Calculated results with some random noise added

{"compound": "gallium mononitride (GaN)", "system": "hydrogen-silicon pair (H_i–Si_Ga)", "method": "approximate DFT-HSE06", "association energy for p-type limit, E_F = E_v (energy released on pairing) [eV]": -0.37}